Surrogate-model predictions for possibly hypothetical materials

At the ML-r2SCAN level, orthorhombic Na3In2F9 (space group Pnma) shows a bulk modulus of 46 GPa.

According to ML-r2SCAN, monoclinic Tl2Mo3O9(TeO3) (space group P2_1) has a static dielectric constant of 20.

According to ML-r2SCAN, a dilute Ru dopant in fcc Cu has a heat of solution from its element of 1.1 eV.

According to ML-r²SCAN+rVV10, Si0.882N0.118:H glass (49 at.% H, 2.044 g/cm3) (remark: a learned potential made the glass) has a Young's modulus of 69 GPa.

According to ML-r²SCAN+rVV10 with HSE06 band edges, R-3m AgInO2(11-20) on P-3m1 Ge2Sb2Te5(0001) has a valence offset (film less substrate) of -0.8 eV.

According to ML-r²SCAN+rVV10, Al-P-O-N glass (cation ratio Al:P = 74:26, N/(N+O) = 0.5) (remark: a learned potential made the glass) has a density of 3.1 g/cm³.

According to ML-r²SCAN+rVV10, monolayer h-BN on RuO2(110) has a unrelaxed work of separation of 0.4 J/m².

At the ML-r2SCAN level, tetragonal Hf3Co2Ag10B10O30 (space group P4_2mc) shows an estimated band gap of 0.4 eV.

According to ML-r²SCAN with hybrid band edges, the amorphous praseodymium zirconate/gallium nitride insulator-semiconductor interface (remark: a learned potential made the glass; this method failed a lab check; 4f levels left out) has an electron barrier of 1.6 eV.

At the ML-HSE06 level, the (101) surface plane of orthorhombic HfO(SO4) (space group Pnma) (from the bulk band edges) shows an ionization potential of 10.0 eV.

At the ML-r2SCAN level, lanthanum monogermanide/aluminum antimonide (110) shows an interface energy of -0.1 J/m².

At the ML-r²SCAN+rVV10 with HSE06 band edges level, the cubic gallium nitride (110)/trigonal SrMg2N2(10-11) interface, fit 3 shows a valence offset (film less substrate) of -0.7 eV.